A fitted model's guesses for real and hypothetical materials:

ML-r²SCAN+rVV10 run on LiHoZr4TeS13 (P321) finished: bulk modulus = 41.2 GPa
ML-r²SCAN+U run on NiAs2P6O21 (C2/c) finished: formation energy = -2.05 eV per atom
ML-DFT-r2SCAN run on Mo2Mn6B (Fm-3m), (100) surface finished: surface energy = 2.25 J/m²
ML-DFT-r2SCAN run on Ca2PtO4 (C2/m), T/K = 300 finished: isotopically pure lattice thermal conductivity = 13.1 W/(m K)
ML-DFT-r2SCAN run on InSrCl3 (R-3) finished: electronic permittivity by r2SCAN = 3.14
ML-DFT-r2SCAN run on CuPN2 (I-42d) finished: static dielectric constant = 10.1
ML-DFT-r2SCAN run on (100) YWC2 surface (Pnma) finished: work function = 4.12 eV
ML-DFT-r2SCAN run on Ca4Ag3 (R-3m) finished: shear modulus = 13.4 GPa
ML-r²SCAN+rVV10 run on amorphous In45Zn21Ga17Sn17 oxide (remark: a learned potential made the glass) finished: formation energy = -1.78 eV/atom
ML-r²SCAN+rVV10 with HSE06 band edges run on R-3m RbTbSe2(10-11)/P-4m2 CdZnTe2(001) [zincblende (100)] stack (remark: 4f levels left out) finished: valence offset (film less substrate) = -1.02 eV
ML-r²SCAN+rVV10 run on monolayer MoSe2 on Zn(10-10) finished: unrelaxed work of separation = 0.43 J/m²
ML-r²SCAN+rVV10 with HSE06 band edges run on NaBiGeS4 (P4/nnc), missing sulfur atom (V_S), Δμ at the growth limit of lowest defect ΔHf (remark: further charges may be stable) finished: formation energy with Fermi level in mid gap = 0.75 eV
ML-r²SCAN with HSE06 band edges run on ScPd2Ga on InAlP2(001) (remark: this method failed a lab check) finished: electron barrier = 0.94 eV
ML-DFT-r2SCAN run on TcAlGe (Cmcm), temperature: 300 finished: mean lattice thermal conductivity with one isotope of each element at 300 K by the Boltzmann equation in r2SCAN = 13.5 W/(m K)
ML-r²SCAN+rVV10 with HSE06 band edges run on TeSe (P1), Br on Se's site (remark: further charges may be stable) finished: transition level above valence band (+1/0) = 0.76 eV
an ML model of a learned potential run on Te-Si-Ga glass (41 at.% Si and 16 at.% Ga, balance Te) finished: density = 4.40 g/cm³
ML-DFT-r2SCAN run on (110) Li2SiSe3 surface (Cc) finished: surface energy = 0.35 J/m²
ML-DFT-r2SCAN run on (01-18) NaCuMg2 surface (R-3m) finished: work function = 3.13 eV
ML-DFT-HSE06 run on Rb2Ba9Fe6F38 (P-1), substitutional sulfur impurity at the fluorine site (S_F) (remark: further charges may be stable) finished: transition level above valence band (+1/0) = 2.82 eV
ML-r²SCAN+rVV10 run on ordered NaSi0.75Ge0.25P (P3m1) finished: predicted band gap = 0.98 eV
ML-DFT-r2SCAN run on Na2PdO3 (P-1) finished: electron effective mass = 2.31 electron masses
ML-r²SCAN+rVV10 run on RbSc(SeO4)2 (P-3m1) finished: formation energy = -1.69 eV per atom
ML-DFT-r2SCAN run on Ca3Al3In9Fe2Sn (I4/mmm) finished: formation energy = -0.21 eV per atom
ML-r²SCAN+rVV10 with HSE06 band edges run on R-3m CuGaO2(01-12) on R-3m GeSb2Te4(0001) finished: valence offset (film less substrate) = -0.90 eV